Surrogate-model predictions

{"formula": "Co(10-11) [P63/mmc]/CuBS2(110) [I-42d] junction", "xc": "ML-predicted r2SCAN+rVV10", "remark": "this method failed a lab check: work of separation", "separation work [J/m^2]": 1.97}
{"formula": "I4/mmm In(101) on Fdd2 Ba3P4(110)", "xc": "ML-predicted r2SCAN+rVV10", "remark": "this method failed a lab check: work of separation", "separation work [J/m^2]": 0.76}
{"formula": "Pt2Si(100) [I4/mmm]/PrPt2(100) [Fd-3m] junction", "xc": "ML-predicted r2SCAN+rVV10", "separation work [J/m^2]": 3.14}
{"formula": "Pb(100) [Fm-3m]/Bi2GeO5(100) [Cmc21] junction", "xc": "ML-predicted r2SCAN+rVV10", "remark": "this method failed a lab check: work of separation", "separation work [J/m^2]": 0.46}
{"formula": "MnGa(001) [P4/mmm]/LaAsTe(001) [Pnma] junction", "xc": "ML-predicted r2SCAN+rVV10", "remark": "this method failed a lab check: work of separation", "separation work [J/m^2]": 1.79}
{"formula": "MoSi2(001) [I4/mmm]/BaTe(100) [Fm-3m] junction", "xc": "ML-predicted r2SCAN+rVV10", "remark": "this method failed a lab check: work of separation", "separation work [J/m^2]": 0.85}
{"formula": "Fm-3m Ag(110) on I4/mcm Fe2B(211)", "xc": "ML-predicted r2SCAN+rVV10", "separation work [J/m^2]": 2.32}
{"formula": "P63/mmc Hf(0001) on I4/mcm TiSb2(110)", "xc": "ML-predicted r2SCAN+rVV10", "separation work [J/m^2]": 3.4}
{"formula": "Pm-3m KMgH3(100) on R-3c LaAlO3(01-12)", "xc": "ML-predicted r2SCAN+rVV10", "separation work [J/m^2]": 2.68}
{"formula": "Ta4N5(001) [I4/m]/Nb(110) [Im-3m] junction", "xc": "ML-predicted r2SCAN+rVV10", "separation work [J/m^2]": 3.87}
{"formula": "Sc2C(0001) [P-3m1]/NaBr(100) [Fm-3m] junction", "xc": "ML-predicted r2SCAN+rVV10", "remark": "this method failed a lab check: work of separation", "separation work [J/m^2]": 0.51}
{"formula": "Cr(110) [Im-3m]/CuAlTe2(110) [I-42d] junction", "xc": "ML-predicted r2SCAN+rVV10", "remark": "this method failed a lab check: work of separation", "separation work [J/m^2]": 2.02}